Estimates for ideal, clean interfaces

We ran ML-r2SCAN+rVV10 on orthorhombic Cu3Sn(001) on top of fluorite-type HgF2(111) (remark: this method failed a lab check: work of separation) and found that its work of separation W_sep is 1.32 J m⁻².